{"compound": "NdRhO3", "space_group": "P21/c", "method": "ML-r2SCAN", "maximum phonon wavenumber [cm^-1]": 631}
{"compound": "C23H14O3", "space_group": "P-1", "method": "ML-r2SCAN+rVV10", "maximum phonon wavenumber [cm^-1]": 3220}
{"compound": "Ba2NaF8", "space_group": "Immm", "method": "ML-r2SCAN", "maximum phonon wavenumber [cm^-1]": 502}
{"compound": "vanadium(II) fluoride (VF2)", "space_group": "P-3m1", "method": "ML-r2SCAN+U+rVV10", "maximum phonon wavenumber [cm^-1]": 531}
{"compound": "C32H30O8S2", "space_group": "R3m", "method": "ML-r2SCAN+rVV10", "maximum phonon wavenumber [cm^-1]": 3239}
{"compound": "lanthanum oxide (La2O3)", "space_group": "R-3c", "method": "ML-r2SCAN", "maximum phonon wavenumber [cm^-1]": 540}
{"compound": "Mn3AuB4", "space_group": "Pmmm", "method": "ML-r2SCAN", "maximum phonon wavenumber [cm^-1]": 861}
{"compound": "Ag3SeI", "space_group": "R3", "method": "ML-r2SCAN", "maximum phonon wavenumber [cm^-1]": 174}
{"compound": "KNiCl3", "space_group": "P63/mmc", "method": "ML-r2SCAN+U", "maximum phonon wavenumber [cm^-1]": 298}
{"compound": "Lu(OH)Se", "space_group": "P21/m", "method": "ML-r2SCAN", "maximum phonon wavenumber [cm^-1]": 3639}
{"compound": "AsRhO4", "space_group": "I-4", "method": "ML-r2SCAN", "maximum phonon wavenumber [cm^-1]": 875}
{"compound": "Ta2Rh2GaSb", "space_group": "I-42d", "method": "ML-r2SCAN", "maximum phonon wavenumber [cm^-1]": 265}
{"compound": "RbBa2Ta3O10", "space_group": "P4/mmm", "method": "ML-r2SCAN+rVV10", "maximum phonon wavenumber [cm^-1]": 958}
{"compound": "ZnBe7O8", "space_group": "Cmc21", "method": "ML-r2SCAN", "maximum phonon wavenumber [cm^-1]": 1054}
{"compound": "BaGe(SO4)3", "space_group": "R3c", "method": "ML-r2SCAN", "maximum phonon wavenumber [cm^-1]": 1333}
{"compound": "Ba6Na5PtI3O21", "space_group": "P-1", "method": "ML-r2SCAN", "maximum phonon wavenumber [cm^-1]": 761}
{"compound": "SmNi3P6Au", "space_group": "P-42m", "method": "ML-r2SCAN", "maximum phonon wavenumber [cm^-1]": 450}
{"compound": "Mg2Ni2B20Pt3", "space_group": "P4/mmm", "method": "ML-r2SCAN", "maximum phonon wavenumber [cm^-1]": 1151}
{"compound": "NaLa12Sn2VO24", "space_group": "R-3", "method": "ML-r2SCAN", "maximum phonon wavenumber [cm^-1]": 619}
{"compound": "MgSr4O5", "space_group": "P3m1", "method": "ML-r2SCAN", "maximum phonon wavenumber [cm^-1]": 613}
{"compound": "CaNiGe2O6", "space_group": "C2/c", "method": "ML-r2SCAN", "maximum phonon wavenumber [cm^-1]": 894}
{"compound": "CuScW2O8", "space_group": "P2/c", "method": "ML-r2SCAN", "maximum phonon wavenumber [cm^-1]": 894}
{"compound": "Sr4SnP4", "space_group": "P42/nmc", "method": "ML-r2SCAN+rVV10", "maximum phonon wavenumber [cm^-1]": 339}
{"compound": "Ce2OF4", "space_group": "C2/c", "method": "ML-r2SCAN+U", "maximum phonon wavenumber [cm^-1]": 531}
{"compound": "Mg3WO6", "space_group": "R-3", "method": "ML-r2SCAN", "maximum phonon wavenumber [cm^-1]": 851}
{"compound": "Ca2ZnAsP", "space_group": "Cmc21", "method": "ML-r2SCAN+rVV10", "maximum phonon wavenumber [cm^-1]": 335}
{"compound": "MgCd2S3", "space_group": "Imm2", "method": "ML-r2SCAN", "maximum phonon wavenumber [cm^-1]": 375}
{"compound": "EuSbO4", "space_group": "I41/a", "method": "ML-r2SCAN", "maximum phonon wavenumber [cm^-1]": 765}
{"compound": "Ba5TeS4", "space_group": "C2/m", "method": "ML-r2SCAN+rVV10", "maximum phonon wavenumber [cm^-1]": 244}
{"compound": "Y2GeSe", "space_group": "R-3m", "method": "ML-r2SCAN", "maximum phonon wavenumber [cm^-1]": 227}
{"compound": "SrV2ZnCo2O11", "space_group": "I-4", "method": "ML-r2SCAN+U", "maximum phonon wavenumber [cm^-1]": 917}
{"compound": "Sr2Y2Se5", "space_group": "P-3m1", "method": "ML-r2SCAN+rVV10", "maximum phonon wavenumber [cm^-1]": 246}